Estimated by a model fitted to DFT

4H-SiC in P63mc, Bi on Si's site next to Ge on Si's site / ML-estimated HSE06 hybrid DFT / binding energy for (Bi_Si-Ge_Si)⁺ formed from Bi_Si⁺ + Ge_Si⁰ (positive = bound) -0.06 eV
cubic BAs in F-43m, Al on B's site next to Ta on B's site / estimated HSE06 hybrid DFT / binding energy for (Al_B-Ta_B)⁰ formed from Al_B⁰ + Ta_B⁰ (positive = bound) 0.09 eV
MgO in Fm-3m, Cl on O's site next to interstitial C / ML-HSE06 hybrid DFT / binding energy for Fermi level in the middle of the gap (positive = bound) -0.04 eV
HZO (HfZrO₄) in Pc, complex formed by a fluorine interstitial defect and a carbon interstitial defect, an ordered alloy / surrogate HSE06 hybrid DFT / binding energy for (Cᵢ-Fᵢ)⁻ formed from Cᵢ⁰ + Fᵢ⁻ (positive = bound) 0.5 eV
α-quartz GeO2 in P3121, Al on Ge's site next to interstitial Li / ML-estimated HSE06 hybrid DFT / binding energy for (Al_Ge-Liᵢ)⁺ formed from Al_Ge⁰ + Liᵢ⁺ (positive = bound) 0.26 eV
monoclinic hafnium oxide in P2₁/c, complex formed by calcium at the hafnium position and calcium at the hafnium position / ML-HSE06 hybrid DFT / binding energy for Fermi level at the host's own trapped hole's level (positive = bound) 0.81 eV
theta-alumina, complex formed by rhenium at the aluminum position and manganese at the aluminum position / ML-HSE06 hybrid DFT / binding energy for (Mn_Al-Re_Al)²⁺ formed from Mn_Al⁰ + Re_Al²⁺ (positive = bound) 0.09 eV
germanium (Ge), complex formed by oxygen at a substitutional site and bromine at a substitutional site / estimated HSE06 hybrid DFT / binding energy for (Br_Ge-O_Ge)⁺ formed from Br_Ge⁺ + O_Ge⁰ (positive = bound) 2.59 eV
zinc oxide (ZnO), complex formed by a hydrogen interstitial defect and barium at the zinc position / ML-predicted HSE06 hybrid DFT / binding energy for (Ba_Zn-Hᵢ)⁺ formed from Ba_Zn⁰ + Hᵢ⁺ (positive = bound) 0.28 eV
gallium antimonide (GaSb), complex formed by zirconium at the gallium position and chlorine at the antimony position / estimated HSE06 hybrid DFT / binding energy for (Cl_Sb-Zr_Ga)³⁺ formed from Cl_Sb²⁺ + Zr_Ga⁺ (positive = bound) -0.19 eV
alpha-quartz silica, complex formed by iron at the silicon position and aluminum at the silicon position / ML-HSE06 hybrid DFT / binding energy for neutral pair from neutral constituents (positive = bound) 1 eV
aluminum nitride (AlN), complex formed by a native nitrogen interstitial and iron at the aluminum position / estimated HSE06 hybrid DFT / binding energy for neutral pair from neutral constituents (positive = bound) 1.14 eV
CuAu-I ordered InGaAs2 in P-4m2, interstitial Cr next to interstitial Fe, an ordered alloy / ML-estimated HSE06 hybrid DFT / binding energy for Fermi level at the conduction band minimum (positive = bound) 0.34 eV
cubic diamond (carbon), complex formed by a native carbon interstitial and fluorine at a substitutional site / ML-estimated HSE06 hybrid DFT / binding energy for Fermi level in the middle of the gap (positive = bound) 6.58 eV
monoclinic zirconia, complex formed by tellurium at the oxygen position and tantalum at the zirconium position / estimated HSE06 hybrid DFT / binding energy for Fermi level in the middle of the gap (positive = bound) 0.29 eV
bixbyite indium oxide in Ia-3, complex formed by silicon at the indium position and calcium at the indium position / surrogate HSE06 hybrid DFT / binding energy for Fermi level at the conduction band minimum (positive = bound) 0.67 eV
beta-Ga2O3 in C2/m, Li on Ga's site next to Mo on Ga's site / surrogate HSE06 hybrid DFT / binding energy for Fermi level in the middle of the gap (positive = bound) 1.87 eV
cubic scandium oxide, complex formed by titanium at the scandium position and tellurium at the oxygen position / ML-predicted HSE06 hybrid DFT / binding energy for (Te_O-Ti_Sc)³⁺ formed from Te_O²⁺ + Ti_Sc⁺ (positive = bound) 0.22 eV
zinc-blende ZnS in F-43m, complex formed by titanium at the zinc position and silver at the zinc position / ML-estimated HSE06 hybrid DFT / binding energy for (Ag_Zn-Ti_Zn)⁰ formed from Ag_Zn⁻ + Ti_Zn⁺ (positive = bound) 0.54 eV
gallium phosphide (GaP), complex formed by iron at the gallium position and beryllium at the gallium position / ML-HSE06 hybrid DFT / binding energy for (Be_Ga-Fe_Ga)²⁻ formed from Be_Ga⁻ + Fe_Ga⁻ (positive = bound) -0.34 eV
gallium arsenide (GaAs), complex formed by an arsenic monovacancy and tungsten at the gallium position / ML-HSE06 hybrid DFT / binding energy for neutral pair from neutral constituents (positive = bound) 1.86 eV
antiferrodistortive strontium titanate, complex formed by selenium at the oxygen position and aluminum at the titanium position / ML-estimated HSE06 hybrid DFT / binding energy for Fermi level in the middle of the gap (positive = bound) 0.21 eV
2H-molybdenum disulfide in P6₃/mmc, complex formed by a hydrogen interstitial defect and arsenic at the sulfur position / surrogate HSE06 hybrid DFT / binding energy for neutral pair from neutral constituents (positive = bound) 1.99 eV
ceria (CeO2) in Fm-3m, Ga on Ce's site next to Zn on Ce's site / estimated HSE06 hybrid DFT / binding energy for (Ga_Ce-Zn_Ce)⁻ formed from Ga_Ce⁻ + Zn_Ce⁰ (positive = bound) 0.8 eV
cuprite (cuprous oxide), complex formed by a beryllium interstitial defect and lanthanum at the copper position / ML-HSE06 hybrid DFT / binding energy for (La_Cu-Beᵢ)²⁺ formed from La_Cu⁺ + Beᵢ⁺ (positive = bound) 0.15 eV
cubic yttrium oxide in Ia-3, complex formed by gallium at the yttrium position and arsenic at the oxygen position / ML-estimated HSE06 hybrid DFT / binding energy for Fermi level at the conduction band minimum (positive = bound) 0.53 eV
gallium nitride (GaN), complex formed by an oxygen interstitial defect and zinc at the gallium position / estimated HSE06 hybrid DFT / binding energy for Fermi level at the conduction band minimum (positive = bound) -0.94 eV
zircon-type hafnium silicate, complex formed by titanium at the hafnium position and beryllium at the hafnium position / surrogate HSE06 hybrid DFT / binding energy for (Be_Hf-Ti_Hf)⁻ formed from Be_Hf⁻ + Ti_Hf⁰ (positive = bound) 0.28 eV
cadmium telluride (CdTe), complex formed by carbon at the tellurium position and arsenic at the tellurium position / estimated HSE06 hybrid DFT / binding energy for neutral pair from neutral constituents (positive = bound) 0.52 eV
rutile titanium dioxide, complex formed by tin at the titanium position and carbon at the titanium position / ML-estimated HSE06 hybrid DFT / binding energy for (C_Ti-Sn_Ti)²⁺ formed from C_Ti²⁺ + Sn_Ti⁰ (positive = bound) 0.21 eV
hexagonal boron nitride, complex formed by a hydrogen interstitial defect and tungsten at the boron position / ML-estimated HSE06 hybrid DFT / binding energy for Fermi level in the middle of the gap (positive = bound) 2.49 eV
β-silicon nitride, complex formed by a silicon antisite on the nitrogen site and sodium at the silicon position / estimated HSE06 hybrid DFT / binding energy for Fermi level at the valence band maximum (positive = bound) 7.59 eV